Learned estimates of DFT results for real and hypothetical materials

At the ML-r2SCAN+rVV10 level, Al2Si4O10(O2) (P-1) shows a shear modulus of 40.1 GPa.